# Output of a DFT surrogate for known or invented materials (not simulated directly)

- AgCaSrSb (F4̄3m): ML-r2SCAN+rVV10 hole effective mass mp* 0.141 m_e
- YB₂C₈ (Cm): ML-HSE06 predicted bandgap 0.12 eV